{"compound": "SnO monolayer supported on Zn (10-10)", "method": "ML-r2SCAN+rVV10", "unrelaxed work of adhesion [J/m2]": 0.36}